KAcS2 (R-3m), (01-18) surface plane | ML-r²SCAN+rVV10 | ionization potential: 4.77 eV